Task: estimate the ML-r²SCAN result for a LiIn6Ga2Rh(100) slab (space group Fd-3m).
Answer: work function Φ 4.00 eV

Q: What does ML-r²SCAN give for BP3O6N2 (space group P1)?
A: The total (electronic + ionic) dielectric constant is 5.37.

Q: What does ML-r²SCAN give for a Ni2CuC2(01-15) slab (space group R-3m)?
A: The work function Φ is 4.95 eV.

Q: What does ML-r²SCAN give for a pair of In_Ta and Ta_In antisite defects in TaIn2 (space group Fddd) (charge: 0)?
A: The energy required to interchange two atoms on nearby lattice sites is 1.95 eV.

Q: What does ML-HSE06, on the structure from r²SCAN+rVV10 give for Al2SiO2N2 (space group P4_122)?
A: The electronic contribution to the relative permittivity at the HSE06 level is 3.71.

Task: estimate the ML-r²SCAN result for amorphous In0.41P0.33Ge0.26 (remark: a learned potential made the glass).
Answer: zero-frequency dielectric constant 22.3

Task: estimate the ML-r²SCAN and r²SCAN+rVV10 result for Sr2YAlS5 (space group Cmc2_1).
Answer: total (electronic + ionic) dielectric constant 11.6

Q: What does ML-r²SCAN give for MnPt12N3 (space group P4/mmm)?
A: The estimated band gap E_g is 0.00 eV.

Q: What does ML-r²SCAN with HSE06 band edges give for nitrogen on the oxygen site (NO) in Cu2MoO4 (space group Fddd) (under the most favorable growth conditions for the defect) (remark: further charges may be stable)?
A: The formation energy (E_F = E_g/2) is 2.43 eV.

Task: estimate the ML-r²SCAN with HSE06 band edges result for the La3In–AlGaN2(000-1) interface (remark: this method failed a lab check).
Answer: n-type SBH 1.97 eV

Task: estimate the ML-HSE06 with spin–orbit coupling result for Zn0.8125Cd0.1875S0.125Te0.875/InAs0.9375Sb0.0625 on Zn0.125Cd0.875Se(001) (remark: this method failed a lab check).
Answer: ΔE_c (InAs0.9375Sb0.0625 relative to Zn0.8125Cd0.1875S0.125Te0.875) -1.26 eV

Q: What does ML-r²SCAN give for Cd2ZnS3 (space group Imm2)?
A: The total (electronic + ionic) dielectric constant is 9.0.

Q: What does ML-r²SCAN give for ScAl4Ga3 (space group I4/mmm)?
A: The ω_p is 6.43 eV.

Q: What does ML-r²SCAN give for V2Ga6Ni9Mo16W3 (space group P1)?
A: The ω_p is 2.29 eV.

Task: estimate the ML-r²SCAN+rVV10 result for amorphous Ge26Te60S14 (remark: a learned potential made the glass).
Answer: ρ 4.99 g/cc

Task: estimate the ML-r²SCAN result for amorphous SiO2/HfO2 with a mixed-oxide dipole layer (75% Zr, 25% Sc) (remark: a learned potential made the glass; this method failed a lab check; the HfO2 is largely crystalline).
Answer: gate threshold voltage shift -0.087 V